Surrogate-model predictions

α-gallium mononitride, lanthanum-oxygen pair (LaGa–ON) by ML-estimated hybrid DFT (HSE06) => binding energy for neutral defects (positive = bound) 0.56 eV
alpha-Al2O3 (space group R-3c), Li on Al's site next to Nb on Al's site by ML-predicted hybrid DFT (HSE06) => binding energy for ($\mathrm{Li_{Al}}$–$\mathrm{Nb_{Al}}$)$^{+}$ from $\mathrm{Li_{Al}}^{-}$ + $\mathrm{Nb_{Al}}^{2+}$ (positive = bound) 1.38 eV
3C-carborundum (space group F-43m), $\mathrm{V_{Si}}$-mediated $\mathrm{O_{Si}}$ diffusion, charge state -2 by ML-hybrid DFT (HSE06) => migration barrier 6.12 eV
HfO2 (space group Pca21), K on Hf's site next to Ti on Hf's site by ML-estimated hybrid DFT (HSE06) => binding energy for ($\mathrm{K_{Hf}}$–$\mathrm{Ti_{Hf}}$)$^{4-}$ from $\mathrm{K_{Hf}}^{3-}$ + $\mathrm{Ti_{Hf}}^{-}$ (positive = bound) -0.15 eV
ordered Hf$_{0.5}$Zr$_{0.5}$O$_{2}$ (space group Pc), tantalum-tantalum pair (TaHf–TaHf), alloy with ordered site occupancy by ML-hybrid DFT (HSE06) => binding energy for E$_{F}$ = E$_{v}$ + E$_{g}$/2 (positive = bound) 0.01 eV
bixbyite diindium trioxide, calcium-silicon pair (CaIn–SiIn) by estimated hybrid DFT (HSE06) => binding energy for ($\mathrm{Ca_{In}}$–$\mathrm{Si_{In}}$)$^{0}$ from $\mathrm{Ca_{In}}^{-}$ + $\mathrm{Si_{In}}^{+}$ (positive = bound) 0.67 eV
monoclinic ZrO2 (space group P21/c), Zr on O's site next to interstitial H by ML-estimated hybrid DFT (HSE06) => binding energy for ($\mathrm{Zr_{O}}$–$\mathrm{H_{i}}$)$^{-}$ from $\mathrm{Zr_{O}}^{0}$ + $\mathrm{H_{i}}^{-}$ (positive = bound) 1.23 eV
α-quartz germanium(IV) oxide (space group P3$_{1}$21), diffusion of interstitial boron, charge state +3 by estimated hybrid DFT (HSE06) => migration barrier 0.88 eV
2H-aluminium nitride, iodine-tin pair (IN–SnAl) by ML-hybrid DFT (HSE06) => binding energy for E$_{F}$ = E$_{v}$ + E$_{g}$/2 (positive = bound) -1.36 eV
hexagonal boron nitride (space group P6$_{3}$/mmc), diffusion of interstitial aluminum, charge state -1 by ML-DFT (r2SCAN) => migration barrier 0.36 eV
SnO2 (space group P42/mnm), K migration by the interstitial mechanism, rutile, charge +1 by ML-predicted hybrid DFT (HSE06) => migration barrier 0.36 eV
beta-Si3N4 (space group P63/m), Zr on Si's site next to interstitial C by estimated hybrid DFT (HSE06) => binding energy for ($\mathrm{Zr_{Si}}$–$\mathrm{C_{i}}$)$^{0}$ from $\mathrm{Zr_{Si}}^{0}$ + $\mathrm{C_{i}}^{0}$ (positive = bound) 0.82 eV